Learned estimates of DFT results

Sc4ZnO2S [P2/m]; ML-DFT (r2SCAN); interband ε2 averaged over 800–2500 nm: 28
Ni3RhGe2 [Pmc21]; ML-DFT (r2SCAN); interband ε2 averaged over 800–2500 nm: 39
SrAu3Ga [Imma]; ML-DFT (r2SCAN); interband ε2 averaged over 800–2500 nm: 38
Sr2Ti3Cr10Ir5 [P-1]; ML-DFT (r2SCAN); interband ε2 averaged over 800–2500 nm: 37
MoPt2Cu [Pmmn]; ML-DFT (r2SCAN); interband ε2 averaged over 800–2500 nm: 43
La2GeSe [P4/mmm]; ML-r²SCAN+rVV10; interband ε2 averaged over 800–2500 nm: 17
Sc2AlIn [P4/mmm]; ML-DFT (r2SCAN); interband ε2 averaged over 800–2500 nm: 26
In2Mg3GaSn4 [P-4m2]; ML-DFT (r2SCAN); interband ε2 averaged over 800–2500 nm: 70
Sc9Co6Ag2Sn6Ir [R3m]; ML-DFT (r2SCAN); interband ε2 averaged over 800–2500 nm: 23
ordered ZrIn0.8Ga0.2 [P4/mmm]; ML-DFT (r2SCAN); interband ε2 averaged over 800–2500 nm: 22
La4P7 [P-42m]; ML-r²SCAN+rVV10; interband ε2 averaged over 800–2500 nm: 7
CaLaY3Zr4Sc3Zn4 [Fm-3m]; ML-DFT (r2SCAN); interband ε2 averaged over 800–2500 nm: 45